These calculated values have been blurred a little, so none is exact.

Turning to Mg in place of Ge or Si at the interface of Si0.5Ge0.5 on Si(110) (1.19×10¹⁴ per cm²) (remark: another sort of site lies lower; the alloy is an ordered stand-in), the approximate HSE impurity energy at the interface relative to the Si interior amounts to about -0.6 eV.
The complex binding energy (energy released on pairing) for S$_{\mathrm{N}}^{+}$ + Sc$_{\mathrm{Ga}}^{0}$ -> (S$_{\mathrm{N}}$–Sc$_{\mathrm{Ga}}$)$^{+}$ that approximate r²SCAN assigns to a Sc$_{\mathrm{Ga}}$-S$_{\mathrm{N}}$ pair in GaN is about -0.2 eV.
Using approximate r²SCAN, we find that the segregation energy per defect for a Σ11(113) GB in Rh with two B interstitials (sites 1 and 2) is -0.4 eV.
Method: approximate r²SCAN; property: ideal work of separation with unrelaxed surfaces; structure: largely disordered Lu3Ag on amorphous ZrO2 with 7 O/nm² between them (remark: a learned potential made the glass); value: about 4.6 J m⁻².
With the approximate HSE functional, the complex binding energy (energy released on pairing) for V$_{\mathrm{Si}}^{0}$ + O$_{\mathrm{i}}^{+}$ -> (V$_{\mathrm{Si}}$–O$_{\mathrm{i}}$)$^{+}$ for an O$_{\mathrm{i}}$-V$_{\mathrm{Si}}$ pair in 4H-SiC (remark: v_Si–O_i can rearrange into a lower defect; v_Si can rearrange into a lower defect) works out to about 3.68 eV.
Approximate r²SCAN puts the strongest segregation energy for a solid solution of calcium in nickel at a temperature of 550 K at about -1.57 eV.
Within approximate HSE, the (2+/+) defect level below the bottom of the conduction band for Al on In's site next to Mg on In's site in bixbyite In2O3 (Ia-3) (remark: the host may rearrange around Al_In–Mg_In(+1); the host may rearrange around Al_In–Mg_In(+2)) comes to 1.9 eV.
With approximate HSE, the metastable (6+/5+) defect level below the bottom of the conduction band for a W$_{\mathrm{Hf}}$-C$_{\mathrm{O}}$ pair in monoclinic HfZrO$_{4}$ (Pc, monoclinic, ordered alloy) (remark: the host may rearrange around C_O–W_Hf(+6); C_O–W_Hf(+6) may not be converged) is 3.51 eV.
Result for a La$_{\mathrm{Hf}}$-Ga$_{\mathrm{Hf}}$ pair in monoclinic HfZrO$_{4}$ (Pc, monoclinic, ordered alloy) (remark: the host may rearrange around Ga_Hf–La_Hf(0)), approximate HSE level, complex binding energy (energy released on pairing) for neutral defects: 1.54 eV.
